Estimates, from a fitted model

Columns: ML-estimated volume per atom [Å³]; ML-estimated bulk modulus K [gigapascals]; ML-estimated Debye temperature [K]; ML-estimated formation enthalpy [eV/atom]
Bi2S5Zr is 23.6 41.4 215 -0.87
BiSClO₃ [Pna2₁] is 17.46 33.8 224 -1.26
ScH11Cl2O6 is 10.69 22.6 336 -1.36
TbAsSe4 is 25.9 40.9 205 -0.91
Ho₆Nb₄Ge₆O₃₁ is 11.82 170 462 -2.94
Eu0.882Ni0.118O is 16.21 106 338 -2.99
K2NiCrF7 is 13.80 66 421 -2.89
cesium silver telluride (Cs₃Ag₂₀Te₁₃) is 27.0 36.0 134 -0.31
CaH₂P₂O₇ is 11.60 44.9 450 -2.41
potassium neodymium gallium selenide (KNdGa₄Se₈) is 26.3 33.0 208 -1.12
Zn₂CSBr₂O₅ is 18.10 23.6 230 -1.41
NaNdP₂H₂CdO₇ is 12.47 64 366 -2.28
SnGeSe is 24.6 42.6 218 -0.24
CsCrH₃CO₃ is 13.56 24.2 252 -1.31
K₃Ho₃ZnSe₆S is 27.3 37.6 216 -1.82
Pr₂Ho₂GeTe₂O₆ is 18.05 90 292 -2.94
Cs₂Fe₂S₂O₇ is 17.51 35.4 279 -1.73
Ba₂Sr₂As₂O is 29.3 45.9 228 -1.79
Sr2Pd3(SO)2 is 16.76 80 263 -1.47
cesium sodium molybdenum oxide (CsNaMo₃O₁₀) is 16.10 32.3 258 -2.09
aluminum gallium phosphide (Al₀.₀₂Ga₀.₉₈P) is 20.3 86 442 -0.52
Ru1.6Ir0.4GeO4 is 10.80 201 431 -1.26
sodium strontium indium arsenide (Na₃Sr₃InAs₄) is 27.8 36.7 246 -0.90
B₅Te₁₀Pb₃ is 26.5 26.7 156 -0.08